Estimates, from a fitted model

ML-estimated band gap [electronvolts]
thallium cobalt sulfide Tl2CoS2, 1.09
calcium manganese selenide Ca3MnSe4, 2.80
CsCd4Ga5Se12, 2.28
K3Nb9(TeO8)4, 3.39
HgPSb3, 0.35
Tl2Sb2As2Se3S4, 1.50
SrCe2Te0.04Se3.96O12, 3.26
LiZn4(BO3)3, 2.86
Cs2Zn0.6Cd0.4Bi2Se5, 1.31
CdCl0.1Br1.9, 4.62
NaLi2Y2H5O7, 5.75
Te0.49Se0.51, 0.98
iron zirconium oxide FeZrO3, 2.08
strontium lithium copper oxide Sr2LiCu3O6, 1.03
SrYbFeNiTe5, 0.10
magnesium zinc vanadium nitride Mg1.98Zn0.02VN3, 2.52